Estimated by a model fitted to DFT

[estimated HSE] InGaZnO₄ (indium gallium zinc oxide) [P2/m], magnesium substituting for indium adjacent to phosphorus substituting for zinc (Mg_In–P_Zn), ordered alloy structure (remark: shallow levels aren't counted): ε(2+/0) − E_v = 2.6 eV
[surrogate HSE] m-zirconium oxide, iron at an interstitial site adjacent to nitrogen at an interstitial site (Feᵢ–Nᵢ) (remark: shallow levels aren't counted): ε(5+/4+) − E_v = 1.22 eV
[ML-HSE] wurtzite gallium mononitride, phosphorus substituting for nitrogen adjacent to tantalum substituting for gallium (P_N–Ta_Ga): binding energy E_b ((P_N–Ta_Ga)•• formed from P_N× + Ta_Ga••, energy cost of separating the pair) = 0.04 eV
[ML-estimated HSE] monoclinic gallia, molybdenum substituting for gallium adjacent to beryllium at an interstitial site (Mo_Ga–Beᵢ): binding energy E_b (E_F at the CBM, energy cost of separating the pair) = 0.35 eV
[ML-HSE] w-aluminium nitride, iron substituting for aluminum adjacent to iron substituting for aluminum (Fe_Al–Fe_Al): binding energy E_b (E_F at midgap, energy cost of separating the pair) = 0.2 eV
[ML-estimated r²SCAN] ZnO [P63mc], As migration by the vacancy mechanism, wurtzite, on Zn's site, paired with a vacancy of Zn, charge +1: migration barrier = 2.19 eV
[estimated HSE] monoclinic HfO2 [P21/c], Ti on Hf's site next to interstitial Co (remark: shallow levels aren't counted): ε(0/-) − E_v = 4.31 eV
[surrogate HSE] hexagonal lanthanum(III) oxide, zinc substituting for lanthanum adjacent to fluorine at an interstitial site (Zn_La–Fᵢ) (remark: shallow levels aren't counted): ε(+/0) − E_v = 0.62 eV